# Estimates from a network trained on simulations

crystal; symmetry; case; theory; remark; valence band maximum below the vacuum level [eV]
HoGaO3; R-3; (10-14) surface, from the bulk band edges; ML-DFT (r2SCAN); 4f levels left out; 7.12
chalcopyrite BeGeN2; -; (001)-oriented surface, from the bulk band edges; ML-DFT (r2SCAN); -; 6.47
NaNbO3; Fd-3m; (331)-oriented surface, from the bulk band edges; ML-DFT (r2SCAN); -; 6.90
YNbIr2Sb2; Pmn21; (210) surface, from the bulk band edges; ML-hybrid DFT (HSE06); -; 4.29
CuLaSTe; P4/nmm; (111)-oriented surface, from the bulk band edges; ML-hybrid DFT (HSE06); -; 4.67
MnNaO4Y; Pbcm; (211)-oriented surface, from the bulk band edges; ML-DFT (r2SCAN); -; 5.86
LiBa4AuO6; Cmcm; (011) surface, from the bulk band edges; ML-DFT (r2SCAN); -; 3.55
F5NaPt; C2/c; (010)-oriented surface, from the bulk band edges; ML-DFT (r2SCAN); -; 7.84
Cs2CuF4; Cmce; (100) surface, from the bulk band edges; ML-hybrid DFT (HSE06); -; 5.75
Mn3O16P4V; Pm; (210)-oriented surface, from the bulk band edges; ML-hybrid DFT (HSE06); -; 8.09
SiTe3Y; P-31m; (10-10)-oriented surface, from the bulk band edges; ML-r²SCAN+rVV10; -; 5.59
La3S10YZr2; Pnma; (100)-oriented surface, from the bulk band edges; ML-hybrid DFT (HSE06); -; 5.71
ClO3STl; R-3m; (0001)-oriented surface, from the bulk band edges; ML-DFT (r2SCAN); -; 6.97
La10O19; P4_2/n; (001)-oriented surface, from the bulk band edges; ML-hybrid DFT (HSE06); -; 5.99
AuLa4O8Rb; Cmmm; (021)-oriented surface, from the bulk band edges; ML-DFT (r2SCAN); -; 4.63
Ge4H16I4Au2O2Ir; P21/c; (100) surface, from the bulk band edges; ML-r²SCAN+rVV10; -; 5.46
As2F12Zn; P-1; (011)-oriented surface, from the bulk band edges; ML-r²SCAN+rVV10; -; 11.20
Bi2LaPd2Sc; R3m; (10-11)-oriented surface, from the bulk band edges; ML-hybrid DFT (HSE06); -; 3.44
Ca3Co2O7; Cmc2_1; (100)-oriented surface, from the bulk band edges; ML-DFT (r2SCAN); -; 3.99
FKO2Te; P2_1/c; (10-1)-oriented surface, from the bulk band edges; ML-hybrid DFT (HSE06); -; 6.63
Ba9As2Se6; Pnnm; (103) surface, from the bulk band edges; ML-DFT (r2SCAN); -; 3.02
Tl2OsO5; Pnma; (102) surface, from the bulk band edges; ML-r²SCAN+U; -; 5.46
CH4O2N2; P2_12_12_1; (010)-oriented surface, from the bulk band edges; ML-hybrid DFT (HSE06); -; 7.64
BeO; Pm-3n; (221)-oriented surface, from the bulk band edges; ML-hybrid DFT (HSE06); -; 8.27
GaLaO6W; P-31c; (10-12)-oriented surface, from the bulk band edges; ML-hybrid DFT (HSE06); -; 8.18
ordered Mg0.5Cd0.5Se; P3m1; (11-20)-oriented surface, from the bulk band edges; ML-hybrid DFT (HSE06); -; 6.43
O5STi; Pnma; (010)-oriented surface, from the bulk band edges; ML-hybrid DFT (HSE06); -; 9.16
Na6BiF12; P-1; (010) surface, from the bulk band edges; ML-DFT (r2SCAN); -; 7.77
AlGeSe; P-3m1; (01-11) surface, from the bulk band edges; ML-hybrid DFT (HSE06); -; 4.96
F7RhSr2; P2_1/c; (10-2)-oriented surface, from the bulk band edges; ML-DFT (r2SCAN); -; 6.75
OSSrZn; Cmcm; (001)-oriented surface, from the bulk band edges; ML-hybrid DFT (HSE06); -; 4.91
Al2MgSeTe3; Aem2; (100)-oriented surface, from the bulk band edges; ML-r²SCAN+rVV10; -; 6.11